A fitted model's guesses (not simulated directly).

compound, symmetry, case, theory, remark, result
Mg4BeS5(310), "I4/m, No. 87", -, ML-r2SCAN, -, ionization energy 5.68 eV
CaMnV2In4S12, "P2_1, No. 4", -, ML-LDA, -, estimated band gap 0.05 eV
TiN(001) deposited on BaO(001), -, -, ML-r2SCAN+rVV10 with HSE06 band edges, -, Schottky barrier Φn 0.32 eV
Cs2InBi, "I4_1cd, No. 110", -, ML-r2SCAN+rVV10, -, effective mass of electrons 0.50 mₑ
Zr5H6S4, I4/mmm, -, ML-r2SCAN, without LO-TO splitting, top zone-centre optical mode 1405 cm^-1
Na2SnNb3O9, "P3c1, No. 158", -, ML-HSE06, -, estimated band gap 0.00 eV
YBiO3, "R3c, No. 161", -, "ML-HSE06 with spin-orbit coupling where it matters, over all directions", -, effective mass of electrons 0.83 mₑ
CaSnO3, P4mm, -, ML-r2SCAN, -, hole effective mass 1.85 mₑ
Al3Sc(111) on YF3(010) (β-YF3 structure), -, -, ML-r2SCAN+rVV10 with HSE06 band edges, -, Schottky barrier Φn 3.18 eV
CsKS5, "R-3, No. 148", -, ML-r2SCAN+rVV10, -, effective mass of electrons 2.14 mₑ
Tl3Mg2US6, C2/m, (110) surface, ML-r2SCAN, -, surface energy γ 0.32 J m⁻²
TiAl(101) on Nb2O5(110) (B-type pentoxide structure), -, -, ML-r2SCAN+rVV10 with HSE06 band edges, -, Schottky barrier Φn 0.30 eV
amorphous Si0.64As0.36, -, -, ML-HSE06, a learned potential made the glass, estimated gap without tail states 2.01 eV
Sr3Co(CN)3, "P6_3/m, No. 176", "S_{N} defect, in the growth that favours it most", ML-r2SCAN with HSE06 band edges, further charges may be stable, E_form (EF at midgap) 3.24 eV
Pd3TeO6, "R-3, No. 148", -, ML-HSE06, -, estimated band gap 0.88 eV
PtIn2 on top of α-Ga2O3(0001), -, -, ML-r2SCAN with HSE06 band edges, this method failed a lab check, Schottky barrier Φn 1.45 eV
CrB-type NiB(111) on top of ferroelectric orthorhombic HfO2(100), -, -, ML-r2SCAN+rVV10, this method failed a lab check, work per unit area to separate the interface into two free surfaces 1.41 J m⁻²
Sc3Si5 on top of In2AsP(110), -, -, ML-r2SCAN, -, interface energy E_int 0.14 J m⁻²
As4O, "Pmma, No. 51", -, ML-r2SCAN, -, compression modulus 22.8 GPa
amorphous Ge14In22Ag7Sn57, -, -, ML-r2SCAN with HSE06's shift, a learned potential made the glass; this method failed a lab check, estimated band gap energy by the Tauc method 0.43 eV
Ca6HfO8, "Fm-3m, No. 225", Nb_{Hf} defect, ML-r2SCAN with HSE06 band edges, further charges may be stable, E(+/0) - E_VBM 4.40 eV
Cd on top of GaN(0001), -, -, ML-r2SCAN, -, interface energy E_int 1.23 J m⁻²
GaTi4N5, C2/m, (31-2) surface, ML-r2SCAN, -, surface energy γ 1.30 J m⁻²
"a-SiO2/(Al,Y)Ox/a-HfO2 (Al:Y = 75:25 in the interlayer)", -, -, ML-r2SCAN, a learned potential made the glass; this method failed a lab check; the HfO2 is largely crystalline, gate threshold voltage shift -0.021 V